Estimated by a model fitted to DFT

Task: estimate the ML-estimated r²SCAN+rVV10 result for shcherbinaite-type V2O5 (001) with a Cr (110) overlayer (remark: this method failed a lab check: a work of adhesion's change between two substrates).
Answer: reversible work per unit area to separate the interface into two free surfaces 2.17 J/m^2

Q: What does ML-estimated r²SCAN+rVV10 give for fluorite-type PbF2 (111) with an Au (001) overlayer (remark: this method failed a lab check: a work of adhesion's change between two substrates)?
A: The reversible work per unit area to separate the interface into two free surfaces is 0.61 J/m^2.

Q: What does ML-estimated r²SCAN+rVV10 give for a film of tetragonal Pt2Si (100) on tetragonal Mo2B (001)?
A: The work per unit area to separate the interface into two free surfaces is 4.43 J/m^2.

Task: estimate the ML-estimated r²SCAN+rVV10 result for a film of cubic Cu (100) on cubic PtIn2 (110).
Answer: work per unit area to separate the interface into two free surfaces 2.58 J/m^2

Q: What does ML-estimated r²SCAN+rVV10 give for a film of cubic Fe3Si (110) on cubic NdPdBi (110) (remark: this method failed a lab check: work of separation)?
A: The work per unit area to separate the interface into two free surfaces is 2.35 J/m^2.

Task: estimate the ML-estimated r²SCAN+rVV10 result for P6/mmm HfB2(10-11) on Pm-3m Cu3Au(111).
Answer: work per unit area to separate the interface into two free surfaces 3.34 J/m^2

Task: estimate the ML-estimated r²SCAN+rVV10 result for a film of trigonal Hf2N2S (0001) on orthorhombic Ag2GeS3 (100).
Answer: work per unit area to separate the interface into two free surfaces 0.57 J/m^2

Task: estimate the ML-estimated r²SCAN+rVV10 result for a film of orthorhombic Au2O3 (010) on monoclinic TaON (111).
Answer: work per unit area to separate the interface into two free surfaces 1.89 J/m^2

Q: What does ML-estimated r²SCAN+rVV10 give for a film of cubic TmIn3 (100) on tetragonal CoPt (101)?
A: The work per unit area to separate the interface into two free surfaces is 3.11 J/m^2.

Q: What does ML-estimated r²SCAN+rVV10 give for a film of cubic LaPd3 (111) on orthorhombic SrSn (010)?
A: The work per unit area to separate the interface into two free surfaces is 1.43 J/m^2.

Q: What does ML-estimated r²SCAN+rVV10 give for a film of orthorhombic Pd3Te2 (110) on cubic Al (100)?
A: The work per unit area to separate the interface into two free surfaces is 2.74 J/m^2.

Task: estimate the ML-estimated r²SCAN+rVV10 result for Immm Rb2PtS2(011) on P4/nmm LaOF(101).
Answer: work per unit area to separate the interface into two free surfaces 0.39 J/m^2

Q: What does ML-estimated r²SCAN+rVV10 give for a film of cubic LaSe (100) on cubic NaBr (110) (remark: this method failed a lab check: work of separation)?
A: The work per unit area to separate the interface into two free surfaces is 0.45 J/m^2.

Q: What does ML-estimated r²SCAN+rVV10 give for a film of cubic Na3OCl (110) on orthorhombic Bi2SiO5 (110)?
A: The work per unit area to separate the interface into two free surfaces is 1.18 J/m^2.

Task: estimate the ML-estimated r²SCAN+rVV10 result for a film of cubic LaBi (100) on cubic CrN (100) (remark: this method failed a lab check: work of separation).
Answer: work per unit area to separate the interface into two free surfaces 1 J/m^2

Q: What does ML-estimated r²SCAN+rVV10 give for a film of cubic PbS (110) on hexagonal LiO (11-20)?
A: The work per unit area to separate the interface into two free surfaces is 0.76 J/m^2.

Task: estimate the ML-estimated r²SCAN+rVV10 result for F-43m Li2AgSb(100) on P-3m1 La2O3(0001).
Answer: work per unit area to separate the interface into two free surfaces 0.86 J/m^2

Q: What does ML-estimated r²SCAN+rVV10 give for P-31m Ta2N(10-10) on Fdd2 PtF4(010) (remark: this method failed a lab check: work of separation)?
A: The work per unit area to separate the interface into two free surfaces is 5.72 J/m^2.

Q: What does ML-estimated r²SCAN+rVV10 give for a film of cubic HfO2 (111) on orthorhombic KAuO2 (001)?
A: The work per unit area to separate the interface into two free surfaces is 0.35 J/m^2.

Task: estimate the ML-estimated r²SCAN+rVV10 result for a film of cubic TmMg (100) on trigonal Ti2O (0001).
Answer: work per unit area to separate the interface into two free surfaces 3.37 J/m^2

Q: What does ML-estimated r²SCAN+rVV10 give for Cmce KO(010) on P-3m1 Sm2O2S(0001)?
A: The work per unit area to separate the interface into two free surfaces is 0.5 J/m^2.

Q: What does ML-estimated r²SCAN+rVV10 give for I4/m Ti4O5(101) on P-3m1 PtSe2(0001)?
A: The work per unit area to separate the interface into two free surfaces is 2.27 J/m^2.

Task: estimate the ML-estimated r²SCAN+rVV10 result for Pm-3m CuAu3(110) on I4/mcm Pt3Ge(112).
Answer: work per unit area to separate the interface into two free surfaces 2.9 J/m^2

Q: What does ML-estimated r²SCAN+rVV10 give for a film of monoclinic Pt3Si (11-1) on tetragonal LaOF (001) (remark: this method failed a lab check: work of separation)?
A: The work per unit area to separate the interface into two free surfaces is 0.88 J/m^2.